# Properties predicted by machine learning for real and hypothetical materials (not simulated directly)

Compound, Space group, Theory, Result
C20H15N3O, P-1, ML-r²SCAN+rVV10, electron effective mass 6.6 electron masses
Al1 Ga1 Li2 O4, Pc, "an ML model of a calculation of effective masses (r²SCAN on HSE06's structure, without spin-orbit coupling)", mean hole mass 4.2 mₑ